A fitted model's guesses for known or invented materials

Within ML-r2SCAN shifted to the HSE06 gap, AgSbSeCl2 in Cmcm is found to have a long-wavelength refractive-index anisotropy of 0.257. Within ML-r2SCAN shifted to the HSE06 gap, ZrMg2BiO6 in R3 is found to have a long-wavelength refractive-index anisotropy of 0.108. TcYF7 in P21 was studied in ML-r2SCAN shifted to the HSE06 gap, where its long-wavelength refractive-index anisotropy equals 0.028. Within ML-r2SCAN+U shifted to the HSE06 gap, Cr3CuP6Te2O24 in P1 is found to have a long-wavelength refractive-index anisotropy of 0.093. Within ML-r2SCAN+U shifted to the HSE06 gap, perovskite SnCdO3 is found to have a long-wavelength refractive-index anisotropy of 0.0102. Ba2PuPdO6 in C2/m was studied in ML-r2SCAN shifted to the HSE06 gap, where its long-wavelength refractive-index anisotropy equals 0.249. Within ML-r2SCAN+rVV10 shifted to the HSE06 gap, MgLiOCl in Pmma is found to have a long-wavelength refractive-index anisotropy of 0.0178. Within ML-r2SCAN shifted to the HSE06 gap, PaCeSr2O6 in P21/c is found to have a long-wavelength refractive-index anisotropy of 0.0197. Rb3AcSi2O7 in P63/mmc was studied in ML-r2SCAN shifted to the HSE06 gap, where its long-wavelength refractive-index anisotropy equals 0.0031. Ni4Al2Mg7O14 in P1 was studied in ML-r2SCAN shifted to the HSE06 gap, where its long-wavelength refractive-index anisotropy equals 0.0134. alumotantite (TaAlO4) was studied in ML-r2SCAN shifted to the HSE06 gap, where its long-wavelength refractive-index anisotropy equals 0.071. Within ML-r2SCAN shifted to the HSE06 gap, VPaCd2O6 in R3 is found to have a long-wavelength refractive-index anisotropy of 0.042. Within ML-r2SCAN+rVV10 shifted to the HSE06 gap, GaNa3K6Sb4 in P63/mmc is found to have a long-wavelength refractive-index anisotropy of 0.28. Within ML-r2SCAN shifted to the HSE06 gap, Ca2WP2O8 in P-3 is found to have a long-wavelength refractive-index anisotropy of 0.0177. Within ML-r2SCAN+rVV10 shifted to the HSE06 gap, Ga2CuSe3Br in Cm is found to have a long-wavelength refractive-index anisotropy of 0.080. WInO4 in P-3m1 was studied in ML-r2SCAN+U shifted to the HSE06 gap, where its long-wavelength refractive-index anisotropy equals 0.050. MnSr2GdH8 in P-3m1 was studied in ML-r2SCAN shifted to the HSE06 gap, where its long-wavelength refractive-index anisotropy equals 0.085. SrTiSiO5 in C2 was studied in ML-r2SCAN shifted to the HSE06 gap, where its long-wavelength refractive-index anisotropy equals 0.132. GaLiI4 in P21/c was studied in ML-r2SCAN shifted to the HSE06 gap + SOC, where its long-wavelength refractive-index anisotropy equals 0.044. C9H8Cl2O3 in P21 was studied in ML-r2SCAN+rVV10 shifted to the HSE06 gap, where its long-wavelength refractive-index anisotropy equals 0.226. Within ML-r2SCAN+rVV10 shifted to the HSE06 gap, C10H10F6O in P-1 is found to have a long-wavelength refractive-index anisotropy of 0.190. C6H8ClLiN2 in C2/c was studied in ML-r2SCAN+rVV10 shifted to the HSE06 gap, where its long-wavelength refractive-index anisotropy equals 0.239. CaGa2Br8 in C2/m was studied in ML-r2SCAN+U+rVV10 shifted to the HSE06 gap, where its long-wavelength refractive-index anisotropy equals 0.051. Within ML-r2SCAN+U shifted to the HSE06 gap, TbAl4GaO9 in P-3c1 is found to have a long-wavelength refractive-index anisotropy of 0.0227. Within ML-r2SCAN shifted to the HSE06 gap, SnIn3Li3Se8 in R-3m is found to have a long-wavelength refractive-index anisotropy of 0.110. Ni2K3HF6 in I4/mmm was studied in ML-r2SCAN shifted to the HSE06 gap, where its long-wavelength refractive-index anisotropy equals 0.0106. Within ML-r2SCAN shifted to the HSE06 gap + SOC, Rb2TlLaBr6 in R3 is found to have a long-wavelength refractive-index anisotropy of 0.0127. Within ML-r2SCAN+rVV10 shifted to the HSE06 gap, C7H9ClN4O4S in Cm is found to have a long-wavelength refractive-index anisotropy of 0.28. ScCa4RbO10C2 in I-42m was studied in ML-r2SCAN shifted to the HSE06 gap, where its long-wavelength refractive-index anisotropy equals 0.037. Within ML-r2SCAN+rVV10 shifted to the HSE06 gap, H24C25N7O8F11 in P-1 is found to have a long-wavelength refractive-index anisotropy of 0.30. Within ML-r2SCAN+U+rVV10 shifted to the HSE06 gap, IrCdScBr6 in P-31c is found to have a long-wavelength refractive-index anisotropy of 0.055. Within ML-r2SCAN+rVV10 shifted to the HSE06 gap, SiGeH8SeS in C2/c is found to have a long-wavelength refractive-index anisotropy of 0.106.